formula	symmetry	case	functional	remark	result
tetragonal NiLa5Sr3Se7	P4mm, no. 99	-	ML-r2SCAN+rVV10	-	R at λ = 550 nm 17.6 %
tetragonal Al2InLa5	I4/mcm, no. 140	-	ML-r²SCAN	probably metallic, and in good metals electrons carry most of the heat	κL,min 0.384 W/mK
monoclinic CsNdP4O12 (cesium neodymium tetraphosphate)	C2/c, no. 15	-	ML-r²SCAN	-	F_vib(298 K) 66 meV/atom
cubic Ru4HgAg8Mg3Se16	F-43m, no. 216	-	ML-r2SCAN+rVV10	-	maximum local magnetic moment 0.84 Bohr magnetons
tetragonal PdCa2Ba	P4/mmm, no. 123	-	ML-r²SCAN	-	rms Fermi velocity ⟨v_F²⟩^(1/2) 4.27 ×10⁵ m/s
AlAs3O9	Cc	-	ML-r2SCAN shifted to the HSE06 gap	-	n(589 nm) 1.73
orthorhombic Ta5Lu3C2O20	Pmn2_1, no. 31	neutral V_Lu, Lu-rich	ML-r²SCAN	-	ΔM_tot 1.14 Bohr magnetons
Mg2WMoO6	P1	-	ML-r2SCAN+U	-	volume magnetization μ0M 0.120 T
monoclinic RhFeP4	P2/m, no. 10	-	ML-r²SCAN	-	average speed of sound 5.41 km/s
tetragonal Co4CaSb2	P4_2/mnm, no. 136	-	ML-r²SCAN	-	magnetic moment 0.943 μB/atom
scheelite lanthanum orthoniobate	-	Pm_La, optimal growth conditions for forming the defect	ML-r2SCAN with HSE06 band edges	further charges may be stable	formation energy in the 0 charge state with the Fermi level at the valence band maximum 0.01 eV
monoclinic RuVEr2C4	P2/m, no. 10	-	ML-r²SCAN	-	theoretical density 9.2 g/cm^3